# A fitted model's guesses

Crystal; Functional; Remark; Result
interface of GaAsSb (Sb content 75%) with MgSeTe (Te content 62.5%) on GaSb(001); ML-HSE06 + SOC; this method failed a lab check; valence band offset of GaAs₀.₂₅Sb₀.₇₅ with respect to MgSe₀.₃₇₅Te₀.₆₂₅ 1.50 eV
interface of InGaN (In content 62.5%) with AlGaN (Al content 87.5%) on GaN(101̄0); ML-HSE06 + SOC; this method failed a lab check; valence band offset of In₀.₆₂₅Ga₀.₃₇₅N with respect to Al₀.₈₇₅Ga₀.₁₂₅N 1.03 eV
Zn0.625Cd0.375Se/In0.4375Ga0.5625P on Ge(110); ML-HSE06 + SOC; this method failed a lab check; valence band offset of Zn₀.₆₂₅Cd₀.₃₇₅Se with respect to In₀.₄₃₇₅Ga₀.₅₆₂₅P -0.25 eV
interface of InAlSb (In content 81.25%) with In₀.₂₅Al₀.₄₃₇₅Ga₀.₃₁₂₅As₀.₀₆₂₅Sb₀.₉₃₇₅ on In₀.₈₇₅Al₀.₁₂₅As(110); ML-HSE06 + SOC; this method failed a lab check; valence band offset of In₀.₈₁₂₅Al₀.₁₈₇₅Sb with respect to In₀.₂₅Al₀.₄₃₇₅Ga₀.₃₁₂₅As₀.₀₆₂₅Sb₀.₉₃₇₅ 0.35 eV